Task: estimate the ML-r2SCAN+rVV10 with HSE06 band edges result for Fe on W's site in WO3 (P21/m) (remark: further charges may be stable).
Answer: (+/0) defect level above the top of the valence band 0.8 eV

Task: estimate the ML-r2SCAN+rVV10 result for a single Na ↔ Co site swap in monoclinic HfCoNaS$_3$ (P2$_1$/m, #11) (charge: 0).
Answer: formation energy of a close antisite pair 2.0 eV

Task: estimate the ML-r²SCAN result for the neutral Y vacancy (V_Y) in Y₂Pt₄AlSi₃ (yttrium platinum aluminum silicide) (I4mm) (under yttrium-rich conditions).
Answer: formation enthalpy 4.4 eV

Task: estimate the ML-r²SCAN result for La2O2(O2) (Amm2).
Answer: m_e* 1.0 m_e